* CaBeAl4B28C2 (P1): ML-DFT (r2SCAN) hole effective mass 0.91 m0
* Cd4TeS3 (I-42m), carriers: holes: ML-HSE06 with spin-orbit coupling where it matters, averaged at 300 K, over all directions average effective mass of holes with the HSE06 hybrid functional 0.74 m0
* RaCaHfSnO6 (F-43m): ML-DFT (r2SCAN) hole effective mass 2.02 m0
* Cd2VI6 (C2/m): ML-r2SCAN+U+rVV10 hole effective mass 3.5 m0
* Ba3Al2N4 (C2/c): ML-DFT (r2SCAN) hole effective mass 1.57 m0
* BiGaV2O8 (P-3m1): ML-DFT (r2SCAN) hole effective mass 1.98 m0
* CsK2Rb3Sc2Bi4S12 (P21): ML-r2SCAN+rVV10 hole effective mass 1.49 m0
* Ga6Fe2Mo3Se2Cl38 (P-1): ML-r2SCAN+U+rVV10 hole effective mass 15.4 m0
* Bi(SiO3)F (P-62m): ML-DFT (r2SCAN) hole effective mass 1.93 m0
* KCoRhS3 (Pma2): ML-DFT (r2SCAN) hole effective mass 4.0 m0
* C14H14FN3O (P-1): ML-r2SCAN+rVV10 hole effective mass 9.4 m0
* SrLaZnTaO6 (P21): ML-DFT (r2SCAN) hole effective mass 2.21 m0
* Bi4CdTe7 (P-3m1): ML-r2SCAN+rVV10 hole effective mass 0.40 m0
* Mg2PtO4 (I-42d): ML-r2SCAN+rVV10, averaged at 300 K avg. mh* 3.06 m0
* CaBiCrF6 (P3m1): ML-r2SCAN+rVV10 hole effective mass 6.1 m0
* CdNiMnF6 (P-31c): ML-r2SCAN+U hole effective mass 7.2 m0
* Cs2AlHF4 (P4/mmm): ML-DFT (r2SCAN) hole effective mass 4.9 m0
* CdCeAg2Cl8 (P2/m): ML-r2SCAN+rVV10 hole effective mass 2.96 m0
* K2Li3F5 (C2/m): ML-r2SCAN+rVV10 hole effective mass 6.0 m0
* Dy4Zn3Al3As9 (P-421m): ML-DFT (r2SCAN) hole effective mass 0.48 m0
* RbK4Br5 (Immm): ML-r2SCAN+rVV10 hole effective mass 2.65 m0
* GePt7Se2S6 (Pccm): ML-r2SCAN+rVV10 hole effective mass 0.94 m0
* YbCr3O8 (C2/m): ML-r2SCAN+U hole effective mass 10.6 m0
* Ta2CoIrSn2 (Pm): ML-DFT (r2SCAN) hole effective mass 1.23 m0